Formula, Symmetry, System, Functional, Remark, Result
Ag2HfMgS4, Pc, -, ML-r²SCAN+rVV10, -, shear modulus G 13.5 GPa
BaCdKPTe, Cmc2_1, temperature: 300, ML-r²SCAN+rVV10, -, "average LTC at 300 K excluding isotope scattering, from r2SCAN Boltzmann transport calculations 1.34 W/(m·K)"
"Si(110) contacted by Lu5Si3, with interfacial Er", -, -, ML-r2SCAN meta-GGA, -, interfacial energy σ 0.28 J/m^2
4H-SiC(000-1) contacted by ErAu, -, -, ML-r2SCAN meta-GGA, -, interfacial energy σ 1.49 J/m^2
BiLuO4, C2/c, 300 K, ML-r2SCAN meta-GGA, -, isotopically pure κph 3.8 W/(m·K)
GeHg3O, Imma, "interstitial Hg (Hg_{i}) diffusion, ion charge: 2, path: the easiest", ML-r²SCAN on a learned potential's paths, -, migration energy 0.14 eV
Ge(001) contacted by Ti3Ir, -, -, ML-r2SCAN meta-GGA, -, interfacial energy σ 0.20 J/m^2
Tl(0001)/1L antimonene junction, -, -, ML-r²SCAN+rVV10 with HSE06 band edges, this method failed a lab check, n-type Schottky barrier height 0.55 eV
Ge(111) contacted by Fe3Si, -, -, ML-r2SCAN meta-GGA, -, interfacial energy σ 1.91 J/m^2
Ba2ZrO4(001) [I4/mmm] with a CrB4(001) [Pnnm] overlayer, -, -, ML-r²SCAN+rVV10, this method failed a lab check, work of separation 1.38 J/m^2
Dy2SiO5, C2/c, -, ML-HSE06 hybrid DFT, -, high-frequency dielectric constant 3.17
amorphous Ge41Ca39P20 oxide, -, -, ML-r2SCAN meta-GGA, a learned potential made the glass, static dielectric constant 8.9
As2FePd7, I4/mmm, -, "ML-r²SCAN, quasi-harmonic to first order", -, r2SCAN-calculated average linear thermal expansivity at T = 300 K 12.7 10⁻⁶/K
SmRh(110) [Pm-3m] with a Cr3C2(001) [Pnma] overlayer, -, -, ML-r²SCAN+rVV10, this method failed a lab check, work of separation 3.38 J/m^2
N4SrY4, P2_1/m, -, ML-r2SCAN meta-GGA, -, compression modulus 102 GPa
AsCrO12Se4, P2_1/c, -, ML-r²SCAN+U, -, E_f -1.12 eV/atom
InSi2Tb6, Immm, -, ML-r2SCAN meta-GGA, without LO-TO splitting, highest-frequency Γ mode without LO–TO splitting 283 1/cm
HoK3O8P2, P2_1/m, "(10-1) surface, from the bulk band edges", ML-HSE06 hybrid DFT, 4f levels left out, valence band maximum below the vacuum level 6.02 eV
NbO3Rb, C2/m, (10-1) surface, ML-r2SCAN meta-GGA, -, valence band maximum below the vacuum level 5.30 eV
V(100) [Im-3m] contact to SrGa2Te4(010) [Cccm], -, -, ML-r²SCAN+rVV10 with HSE06 band edges, this method failed a lab check, n-type Schottky barrier height -0.19 eV
"AlAsP (81.25% P)/In0.8125Al0.0625Ga0.125P heterojunction, coherently strained to (001)-oriented GaAs", -, -, ML-HSE06 + spin-orbit coupling, this method failed a lab check, hole barrier from AlAs0.1875P0.8125 into In0.8125Al0.0625Ga0.125P -0.40 eV
F7HfLi3, Imma, -, ML-r²SCAN+rVV10, -, E_f -3.61 eV/atom
omega-Ti, -, dilute Al dopant, ML-r2SCAN meta-GGA, -, solution energy relative to the elemental solute -0.91 eV
Pb(111)/BeAl2O4(100) stack, -, -, ML-r²SCAN+rVV10, this method failed a lab check, work of separation 0.90 J/m^2
AgHf3Mo2, P4/mmm, -, ML-r2SCAN meta-GGA, -, E_f -0.09 eV/atom
Ag5AsSn, P4/mmm, (113) surface, ML-r2SCAN meta-GGA, -, specific surface energy 0.66 J/m^2
Ga8Gd4O28Ti5, P3m1, Al dopant on a Ti site (Al_{Ti}), ML-HSE06 hybrid DFT, further charges may be stable, acceptor ionization energy (0/-1) 0.81 eV
Be2CdSe3, Cc, "neutral vacancy on the Se sublattice (V_{Se}), Se-rich regime", ML-r²SCAN+rVV10, -, formation energy 3.22 eV
amorphous silicon lanthanum oxide (La/(Si+La) = 0.32), -, -, ML-r2SCAN meta-GGA, a learned potential made the glass, static dielectric constant 9.7
Bi3S10Se5Tl3Y6, C2/c, -, ML-r²SCAN+rVV10, -, mh 0.88 m_e
LaNb3O9, P2_1/m, (101) surface, ML-r2SCAN meta-GGA, -, valence band maximum below the vacuum level 7.01 eV
In0.625Ga0.375P/Al0.25Ga0.75As0.75Sb0.25 on AlSb(001), -, -, ML-HSE06 + spin-orbit coupling, this method failed a lab check, electron barrier from In0.625Ga0.375P into Al0.25Ga0.75As0.75Sb0.25 0.08 eV